Estimated by a model fitted to DFT

We ran surrogate HSE06 on the Be-on-Hf substitution directly beside an extra Na atom between lattice sites in polar orthorhombic HfO2 (Pca21) (remark: shallow levels aren't counted) and found that its ε(-1/-3) referenced to the valence band edge is 6.05 eV.

We ran ML-predicted HSE06 on the first-neighbour pair formed by one F atom in place of a host C atom and the Li_Si substitutional defect in 4H-SiC (remark: shallow levels aren't counted) and found that its 0/-1 thermodynamic level (from VBM) is 1.9 eV.